Rough figures, taken from calculations and perturbed at random

crystal	symmetry	case	method	(-1/0) charge transition level above the VBM [eV]
o-HfO2	Pca2_1, #29	Al incorporated on the Hf sublattice (AlHf)	approximate HSE06	0.4